Machine-learning estimates, not calculations

Formula & Method & Remark & Work of separation [J/m²] \\
\hline
rhombohedral LiPb(11-20)/orthorhombic HfGeTe$_{4}$(010) & surrogate r2SCAN+rVV10 & this method failed a lab check: work of separation & 0.5 \\
hexagonal YCu$_{5}$(0001)/rhombohedral Zr$_{3}$O(0001) & surrogate r2SCAN+rVV10 & - & 3.62 \\
cubic Fe(110)/tetragonal Pd$_{4}$Se(100) & surrogate r2SCAN+rVV10 & - & 3.75 \\
P63/mcm Zr5Si3(0001) on P63/mmc V2GaC(0001) & surrogate r2SCAN+rVV10 & - & 4.46 \\